Surrogate-model predictions

alpha-quartz SiO₂ (space group No. 154), Mg–Cu complex (Mg_Si–Cuᵢ)
functional: ML-estimated HSE06
remark: shallow levels aren't counted
trap depth Ec − Et (2+/+): 7.41 eV

α-Al2O3 (space group R-3c), In on Al's site next to W on Al's site
functional: ML-HSE06
remark: shallow levels aren't counted
trap depth Ec − Et (0/-): 1.67 eV